Estimates, from a fitted model

Columns: ML-estimated band gap [eV]; ML-estimated bulk modulus [GPa]; ML-estimated Debye temperature [kelvin]; ML-estimated linear expansion coefficient [ppm/K]
Ge<sub>2</sub>KN<sub>3</sub>: 3.3 140 560 7.9
orthorhombic Fe<sub>2</sub>Si<sub>3</sub> (space group Pbcn, No. 60): 0.57 170 710 9.8
MnO0.97S0.03: 3.7 150 510 12.3
Ag<sub>2</sub>Al<sub>2</sub>GeS<sub>6</sub>: 3.0 44 270 8.2
CsLi<sub>5</sub>N<sub>7</sub>P<sub>3</sub>: 4.6 90 610 14.6
In<sub>3</sub>LiPbSe<sub>6</sub>: 1.8 33 180 13.4
AsGa<sub>2</sub>Mg: 0.8 54 270 17.9
Al<sub>1.95</sub>Pr<sub>0.05</sub>Se<sub>3</sub>: 3.1 40 260 10.8
Ag<sub>4</sub>Hf<sub>3</sub>Te<sub>9</sub>: 0.28 41 160 14.1
Li$_{3}$CeB$_{7}$H$_{15}$S$_{6}$: 2.9 19 330 21.5
LiBi<sub>3</sub>Cl<sub>1.42</sub>Br<sub>0.58</sub>O<sub>4</sub>: 3.1 50 210 19.8
ErS<sub>6</sub>Sb<sub>3</sub>: 1.3 38 230 15.3
Lu<sub>2</sub>Si<sub>2</sub>O<sub>6.58</sub>Se<sub>0.42</sub>: 5.7 160 450 4.3
ordered Si<sub>0.5</sub>Ge<sub>0.5</sub>S<sub>2</sub>: 3.6 26 290 9.8
KBa<sub>0.1</sub>Mg<sub>0.9</sub>H<sub>3</sub>N<sub>2</sub>: 3.6 30 390 19.3
CuO<sub>3</sub>Sn: 2.7 90 390 8.3